The ML-estimated band gap shown by ZnGeAg2S4 is 1.7 electron volts.
Moreover, TiRhSb has an ML-estimated thermal conductivity of 16.5 W/(m K).